Estimated by a model fitted to DFT

At the ML-estimated HSE level, aluminum-site calcium adjacent to aluminum-site iron in sapphire (Al2O3) shows an E_bind (positive means attraction) for (Ca_Al–Fe_Al) (q = +2) from Ca_Al (q = +1) + Fe_Al (q = +1) of 0.47 eV. According to estimated HSE, C on Si's site next to Zr on Si's site in beta-Si3N4 (space group P63/m) has an E_bind (positive means attraction) for Fermi level in the middle of the gap of 0.73 eV. At the surrogate HSE level, interstitial chlorine adjacent to interstitial manganese in diamond cubic Si (space group Fd-3m, #227) shows an E_bind (positive means attraction) for (Cl_i–Mn_i) (q = 0) from Cl_i (q = 0) + Mn_i (q = 0) of 1.31 eV. According to surrogate HSE, molybdenum-site boron adjacent to molybdenum-site niobium in 2H-MoS2 (space group P6_3/mmc, #194) has an E_bind (positive means attraction) for (B_Mo–Nb_Mo) (q = -1) from B_Mo (q = 0) + Nb_Mo (q = -1) of 0.14 eV. At the ML-estimated HSE level, hafnium-site yttrium adjacent to interstitial manganese in ordered Hf0.5Zr0.5O2 (space group Pc, #7) (alloy in an ordered configuration) shows an E_bind (positive means attraction) for neutral pair from neutral constituents of 3.35 eV. At the estimated HSE level, oxygen-site fluorine adjacent to tin-site strontium in rutile SnO2 (space group P4_2/mnm, #136) shows an E_bind (positive means attraction) for (F_O–Sr_Sn) (q = +2) from F_O (q = +1) + Sr_Sn (q = +1) of 0.62 eV. At the ML-estimated HSE level, zinc-site phosphorus adjacent to zinc-site silicon in wurtzite ZnO shows an E_bind (positive means attraction) for Fermi level in the middle of the gap of -1.82 eV. At the surrogate HSE level, nitrogen-site iodine adjacent to boron-site strontium in h-BN (space group P6_3/mmc, #194) shows an E_bind (positive means attraction) for (I_N–Sr_B) (q = -1) from I_N (q = 0) + Sr_B (q = -1) of 2.4 eV.